Neural-network predictions for real and hypothetical materials (not simulated directly):

In0.75Al0.1875Ga0.0625As0.625Sb0.375/In0.625Al0.375As0.875Sb0.125 on a (001) InP substrate
functional: ML-HSE06 with spin–orbit coupling
remark: this method failed a lab check
electron barrier from the first layer into the second: 0.05 eV

GaAs0.125P0.5Sb0.375/In0.6875Ga0.3125As0.375Sb0.625 on a (001) GaSb substrate
functional: ML-HSE06 with spin–orbit coupling
remark: this method failed a lab check
electron barrier from the first layer into the second: -0.17 eV

Si0.75Ge0.25/Si0.84375Ge0.125Sn0.03125 on Si0.78125Ge0.21875(001)
functional: ML-HSE06 with spin–orbit coupling
remark: this method failed a lab check
electron barrier from the first layer into the second: -0.04 eV

In0.3125Ga0.6875P/In0.75Al0.25P on a (001) GaAs substrate
functional: ML-HSE06 with spin–orbit coupling
remark: this method failed a lab check
electron barrier from the first layer into the second: -0.05 eV

In0.625Ga0.375Sb/In0.9375Al0.0625As on a (001) AlSb substrate
functional: ML-HSE06 with spin–orbit coupling
remark: this method failed a lab check
electron barrier from the first layer into the second: -0.64 eV

In0.1875Al0.8125As0.3125P0.5Sb0.1875/GaSb on a (001) InAs substrate
functional: ML-HSE06 with spin–orbit coupling
remark: this method failed a lab check
electron barrier from the first layer into the second: 0.22 eV

In0.125Ga0.875As0.1875Sb0.8125/AlAs on a (001) GaAs substrate
functional: ML-HSE06 with spin–orbit coupling
remark: this method failed a lab check
electron barrier from the first layer into the second: -0.01 eV

InAs0.1875P0.8125/Zn0.4375Cd0.5625S on a (001) InP substrate
functional: ML-HSE06 with spin–orbit coupling
remark: this method failed a lab check
electron barrier from the first layer into the second: 0.15 eV

Al0.5Ga0.5Sb/In0.875Ga0.125As0.75Sb0.25 on a (110) In0.75Al0.25As substrate
functional: ML-HSE06 with spin–orbit coupling
remark: this method failed a lab check
electron barrier from the first layer into the second: -0.93 eV

Al0.3125Ga0.6875N/In0.25Al0.75N on a (0001) AlN substrate
functional: ML-HSE06 with spin–orbit coupling
remark: this method failed a lab check
electron barrier from the first layer into the second: -0.43 eV

Hg0.3125Cd0.6875S/GaAs0.4375Sb0.5625 on InP(001)
functional: ML-HSE06 with spin–orbit coupling
remark: this method failed a lab check
electron barrier from the first layer into the second: 0.71 eV

Hg0.0625Mg0.9375Se/In0.3125Al0.1875Ga0.5As on ZnSe(110)
functional: ML-HSE06 with spin–orbit coupling
remark: this method failed a lab check
electron barrier from the first layer into the second: -0.16 eV

GaSb/MgS on In0.9375Ga0.0625As(110)
functional: ML-HSE06 with spin–orbit coupling
remark: this method failed a lab check
electron barrier from the first layer into the second: 0.09 eV

Al0.5625Ga0.4375Sb/In0.125Al0.75Ga0.125Sb on a (001) In0.625Al0.375As substrate
functional: ML-HSE06 with spin–orbit coupling
remark: this method failed a lab check
electron barrier from the first layer into the second: -0.08 eV

Al0.625Ga0.375N/In0.1875Al0.8125N on a (0001) AlN substrate
functional: ML-HSE06 with spin–orbit coupling
remark: this method failed a lab check
electron barrier from the first layer into the second: -0.59 eV

In0.0625Ga0.9375As0.6875P0.3125/AlAs on a (001) GaAs substrate
functional: ML-HSE06 with spin–orbit coupling
remark: this method failed a lab check
electron barrier from the first layer into the second: 0.00 eV